These calculated values have been blurred a little, so none is exact.

Note that the approximate HSE06 hybrid DFT binding energy (positive if they attract) (between neutral defects) for substitutional aluminum on the silicon site next to substitutional beryllium on the silicon site in 4H-silicon carbide is about 0.0 eV.
Note that the approximate HSE06 hybrid DFT binding energy (positive if they attract) (between neutral defects) for Se on Si's site next to interstitial F in diamond cubic Si (Fd-3m) is about 1.35 eV.
The binding energy (positive if they attract) (between neutral defects) that approximate HSE06 hybrid DFT assigns to substitutional carbon on the nitrogen site next to substitutional tin on the gallium site in gallium nitride is about 3.40 eV.
[approximate HSE06 hybrid DFT] The binding energy (positive if they attract) (between neutral defects) for substitutional barium on the hafnium site next to substitutional niobium on the hafnium site in monoclinic hafnium oxide (remark: the host may rearrange around Ba_Hf(0)) is 2.74 eV.
Within the approximate HSE06 hybrid DFT approximation, the binding energy (positive if they attract) (between neutral defects) for substitutional carbon on the oxygen site next to substitutional titanium on the aluminum site in alpha-alumina takes the value about 2.83 eV.
In this work, the binding energy (positive if they attract) (between neutral defects) for substitutional silicon on the boron site next to a vacant boron site in zinc-blende boron arsenide at the approximate HSE06 hybrid DFT level is 1.85 eV.
We report the approximate HSE06 hybrid DFT binding energy (positive if they attract) (between neutral defects) for carbon at a substitutional site next to interstitial nickel in silicon as about -0.19 eV.
When substitutional carbon on the oxygen site next to substitutional hafnium on the aluminum site in α-alumina is treated with approximate HSE06 hybrid DFT, the binding energy (positive if they attract) (between neutral defects) is 3.7 eV.
For a system consisting of interstitial hydrogen next to interstitial oxygen in zinc-blende SiGe (F-43m, an ordered alloy), the approximate HSE06 hybrid DFT binding energy (positive if they attract) (between neutral defects) is 0.5 eV.
In the case of F on O's site next to Y on Hf's site in HfZrO4 (Pc, an ordered alloy), the binding energy (positive if they attract) (between neutral defects) from approximate HSE06 hybrid DFT is 4.7 eV.
For a vacant silicon site next to interstitial hydrogen in zinc-blende silicon carbide (remark: v_Si–H_i can rearrange into a lower defect; v_Si can rearrange into a lower defect), we find the approximate HSE06 hybrid DFT binding energy (positive if they attract) (between neutral defects) to be about 4.86 eV.
In the approximate HSE06 hybrid DFT description of a germanium–oxygen divacancy in rutile germanium dioxide (remark: v_Ge–v_O can rearrange into a lower defect; v_Ge(0) can rearrange into a lower defect; the host may rearrange around v_Ge(0); v_Ge can rearrange into a lower defect), the binding energy (positive if they attract) (between neutral defects) is 4.6 eV.
